{"formula": "Na2O12ScSe4Y", "sg": "P21/m", "xc": "ML-r2SCAN+rVV10", "heat of formation [eV atom⁻¹]": -1.9}
{"formula": "Ir4Pd3Sc", "sg": "Pmmm", "xc": "ML-r2SCAN", "heat of formation [eV atom⁻¹]": -0.3}
{"formula": "C15H15BrO3", "sg": "P21", "xc": "ML-r2SCAN", "heat of formation [eV atom⁻¹]": -0.2}
{"formula": "B7Fe12Tm2", "sg": "P-6", "xc": "ML-r2SCAN", "heat of formation [eV atom⁻¹]": -0.2}
{"formula": "Hf5Nb6Cr3In5Ru11", "sg": "Fm-3m", "xc": "ML-r2SCAN", "heat of formation [eV atom⁻¹]": -0.4}
{"formula": "Ca9Zn4Cu2", "sg": "P4/mmm", "xc": "ML-r2SCAN+rVV10", "heat of formation [eV atom⁻¹]": -0.1}
{"formula": "BiMgO4Y", "sg": "P-421m", "xc": "ML-r2SCAN+rVV10", "heat of formation [eV atom⁻¹]": -2.7}
{"formula": "AlSbTe", "sg": "Pnma", "xc": "ML-rev-vdW-DF2", "heat of formation [eV atom⁻¹]": -0.2}
{"formula": "Cd5S10Se3Te4Zr6", "sg": "I-4", "xc": "ML-r2SCAN+rVV10", "heat of formation [eV atom⁻¹]": -1.2}
{"formula": "Al3Nb21Pt3Sr", "sg": "R3", "xc": "ML-r2SCAN", "heat of formation [eV atom⁻¹]": -0.2}
{"formula": "Bi4InTe7", "sg": "P-3m1", "xc": "ML-r2SCAN+rVV10", "heat of formation [eV atom⁻¹]": -0.3}
{"formula": "HfMnSi", "sg": "Pnma", "xc": "ML-LDA", "heat of formation [eV atom⁻¹]": -0.7}
{"formula": "BaInNiO4", "sg": "P-1", "xc": "ML-r2SCAN+U", "heat of formation [eV atom⁻¹]": -1.9}
{"formula": "NTi3Zn", "sg": "Cmcm", "xc": "ML-r2SCAN", "heat of formation [eV atom⁻¹]": -1.0}
{"formula": "As2CrLa2O2Pd", "sg": "P-4m2", "xc": "ML-r2SCAN", "heat of formation [eV atom⁻¹]": -2.1}
{"formula": "Ga3LiPbPd", "sg": "I4/mcm", "xc": "ML-r2SCAN+rVV10", "heat of formation [eV atom⁻¹]": -0.3}
{"formula": "Al(N3)3", "sg": "I-4", "xc": "ML-r2SCAN", "heat of formation [eV atom⁻¹]": 0.1}
{"formula": "AgSbBr4", "sg": "C2/m", "xc": "ML-r2SCAN+rVV10", "heat of formation [eV atom⁻¹]": -0.5}
{"formula": "CuMnSeTe", "sg": "R3m", "xc": "ML-r2SCAN", "heat of formation [eV atom⁻¹]": -0.4}
{"formula": "Au3Gd4O29Y13", "sg": "P212121", "xc": "ML-PBEsol", "heat of formation [eV atom⁻¹]": -3.2}
{"formula": "Co3Cu2Fe10Ru5", "sg": "R-3m", "xc": "ML-r2SCAN", "heat of formation [eV atom⁻¹]": 0.0}
{"formula": "Ba3Ga2Sn4", "sg": "C2/m", "xc": "ML-r2SCAN", "heat of formation [eV atom⁻¹]": -0.7}
{"formula": "C4H2N2O2STl2", "sg": "P21/c", "xc": "ML-r2SCAN+rVV10", "heat of formation [eV atom⁻¹]": -0.3}
{"formula": "HfN2Sc4", "sg": "R-3m", "xc": "ML-r2SCAN", "heat of formation [eV atom⁻¹]": -1.2}
{"formula": "CuGd4VS8", "sg": "Pmma", "xc": "ML-r2SCAN", "heat of formation [eV atom⁻¹]": -1.9}
{"formula": "ReSi4V", "sg": "Cmmm", "xc": "ML-r2SCAN", "heat of formation [eV atom⁻¹]": -0.4}
{"formula": "CeDyO2S", "sg": "P3m1", "xc": "ML-r2SCAN", "heat of formation [eV atom⁻¹]": -3.5}
{"formula": "La4O12Rh2TiV", "sg": "P31c", "xc": "ML-r2SCAN", "heat of formation [eV atom⁻¹]": -2.9}
{"formula": "Cs3N5O10Pb5Sn5", "sg": "Pmm2", "xc": "ML-r2SCAN", "heat of formation [eV atom⁻¹]": -1.0}
{"formula": "Pb2Cu2SnTe6", "sg": "C2/m", "xc": "ML-r2SCAN", "heat of formation [eV atom⁻¹]": -0.2}
{"formula": "Cd2O5Te", "sg": "C2", "xc": "ML-HSE06", "heat of formation [eV atom⁻¹]": -1.1}
{"formula": "B2NiO6V", "sg": "P-1", "xc": "ML-r2SCAN+U", "heat of formation [eV atom⁻¹]": -2.3}